Output of a DFT surrogate for real and hypothetical materials:

Crystal; Symmetry; System; Method; Remark; Result
potassium cobalt rhodium selenide KCoRhSe3; P21/m; Co_K; ML-r2SCAN with HSE06 band edges; further charges may be stable; transition level above valence band (+1/0) 0.5 eV
RbCO2N4(11-3); C2/c; -; ML-r2SCAN+rVV10; -; surface energy 0.2 J/m2
Ca2Sn (101) deposited on Y2SiO5 (10-1); -; -; ML-r2SCAN+rVV10 with HSE06 band edges; -; valence offset (film less substrate) 5.1 eV
PdCoO2/Si (100) metal-semiconductor junction; -; -; ML-r2SCAN with HSE06 band edges; this method failed a lab check; electron barrier 0.3 eV
C24H28N2; P-1; -; ML-r2SCAN+rVV10; -; formation energy 0.0 eV/atom
NaTaO3 (120) (orthorhombic perovskite type) with a CuAu (101) overlayer; -; -; ML-r2SCAN+rVV10; this method failed a lab check; work of separation 0.6 J/m²
single-layer GeS on a 1T-TaSe2 electrode; -; -; ML-r2SCAN+rVV10 with HSE06 band edges; this method failed a lab check; electron barrier 1.8 eV
ScAl3 (100)/ScS (100); -; -; ML-r2SCAN+rVV10; this method failed a lab check; work of separation 1.4 J/m²
barium hexafluorostannate (BaSnF6); R-3; Ta_Sn; ML-hybrid DFT (HSE06); further charges may be stable; transition level above valence band (+1/0) 6.4 eV
amorphous Te0.79Ge0.21; -; -; an ML model of a learned potential; -; density 5.4 g/cm³
rhombohedral InSe (0001) contacted by TiW (110) [bcc (110)]; -; -; ML-r2SCAN+rVV10 with HSE06 band edges; this method failed a lab check; electron barrier 0.7 eV
barium niobium oxide BaNbO3; Pm-3m; (111) facet; ML-DFT (r2SCAN); -; work function 3.0 eV
W3Zr3Y6Tb2N18; Pm; -; ML-DFT (r2SCAN); -; formation energy -1.6 eV/atom
PtGe/ZnSe (001) metal-semiconductor junction; -; -; ML-r2SCAN with HSE06 band edges; this method failed a lab check; electron barrier 1.1 eV
Immm K2PtS2(011) on Fm-3m CaTe(100); -; -; ML-r2SCAN+rVV10 with HSE06 band edges; -; valence offset (film less substrate) -0.2 eV
W0.63Ba0.37 glass; -; -; ML-DFT (r2SCAN); a learned potential made the glass; density 8.9 g/cm³
Sr3Co2Sn7 intermetallic; Cmmm; -; ML-DFT (r2SCAN); -; estimated band gap 0.0 eV
SrLaAgSe2S; Cmcm; interstitial Mg, in the growth that favours it most; ML-r2SCAN+rVV10 with HSE06 band edges; further charges may be stable; formation energy with Fermi level in mid gap 2.3 eV
HfC (001) (rock salt type) with a Ni (111) overlayer; -; -; ML-r2SCAN+rVV10; this method failed a lab check; work of separation 3.2 J/m²
Hf11Al intermetallic; P4/nmm; -; ML-DFT (r2SCAN); -; shear modulus 53 GPa
Ba2La2MgTe2O12; R-3; (01-12) surface, from the bulk band edges; ML-hybrid DFT (HSE06); -; ionization energy 6.1 eV
zinc aluminum chromium sulfide ZnAlCrS4; P4122; (110) facet; ML-r2SCAN+rVV10; -; surface energy 0.9 J/m2
CuZn2InS4; I-42m; Mn on Cu's site; ML-r2SCAN with HSE06 band edges; further charges may be stable; transition level above valence band (+1/0) 2.0 eV
zirconium niobium molybdenum nitride ZrNb2Mo2N2; C2221; -; ML-DFT (r2SCAN); -; phonon-limited resistivity at 300 K 32 μΩ cm